Approximate values from a learned model:

We ran ML-r2SCAN with hybrid band edges on amorphous Ta0.9Si0.1O2.45 on GaAs (remark: a learned potential made the glass; this method failed a lab check) and found that its CBO (Ta0.9Si0.1O2.45 relative to GaAs) is 1.17 eV.

When amorphous Ta0.6Nd0.4O2.1 on InGaAs2 is calculated with ML-r2SCAN with hybrid band edges (remark: a learned potential made the glass; this method failed a lab check; 4f levels left out), the CBO (Ta0.6Nd0.4O2.1 relative to InGaAs2) is 2.51 eV.

When a film of a-Al0.6Ca0.4O1.46N0.16 on 4H-SiC is calculated with ML-r2SCAN with hybrid band edges (remark: a learned potential made the glass; this method failed a lab check), the CBO (Al0.6Ca0.4O1.46N0.16 relative to 4H-SiC) is 0.68 eV.

When a film of a-Nd0.6Sc0.4O1.8N0.2 on Si is calculated with ML-r2SCAN with hybrid band edges (remark: a learned potential made the glass; this method failed a lab check; 4f levels left out), the CBO (Nd0.6Sc0.4O1.8N0.2 relative to Si) is 1.53 eV.

When a film of a-B0.9Al0.1O1.5 on InAs is calculated with ML-r2SCAN with hybrid band edges (remark: a learned potential made the glass; this method failed a lab check), the CBO (B0.9Al0.1O1.5 relative to InAs) is 5.11 eV.

We ran ML-r2SCAN with hybrid band edges on a film of a-Ga0.6Sc0.4O1.5 on MoS2 monolayer (remark: a learned potential made the glass; this method failed a lab check) and found that its CBO (Ga0.6Sc0.4O1.5 relative to MoS2) is 1.39 eV.

We ran ML-r2SCAN with hybrid band edges on a film of a-Ta2Zr2O9 on GaN (remark: a learned potential made the glass; this method failed a lab check) and found that its CBO (Ta2Zr2O9 relative to GaN) is 1.32 eV.

We ran ML-r2SCAN with hybrid band edges on a film of a-Hf0.7Ta0.3O1.31N0.56 on GaN (remark: a learned potential made the glass; this method failed a lab check) and found that its CBO (Hf0.7Ta0.3O1.31N0.56 relative to GaN) is 0.83 eV.

We ran ML-r2SCAN with hybrid band edges on a film of a-B2Ba2O5 on GaN (remark: a learned potential made the glass; this method failed a lab check) and found that its CBO (B2Ba2O5 relative to GaN) is 2.01 eV.

When amorphous Be0.6Hf0.4O1.4 on InGaAs2 is calculated with ML-r2SCAN with hybrid band edges (remark: a learned potential made the glass; this method failed a lab check), the CBO (Be0.6Hf0.4O1.4 relative to InGaAs2) is 3.37 eV.

We ran ML-r2SCAN with hybrid band edges on a film of a-Ta0.6Ti0.4O2.3 on 4H-SiC (remark: a learned potential made the glass; this method failed a lab check) and found that its CBO (Ta0.6Ti0.4O2.3 relative to 4H-SiC) is 0.04 eV.

When amorphous ScYO3 on 4H-SiC is calculated with ML-r2SCAN with hybrid band edges (remark: a learned potential made the glass; this method failed a lab check), the CBO (ScYO3 relative to 4H-SiC) is 0.31 eV.